# Surrogate-model predictions for real and hypothetical materials

1. N-terminated diamond(111)–LuSi interface: ML-r2SCAN with HSE06 band edges (remark: this method failed a lab check) n-type SBH 1.54 eV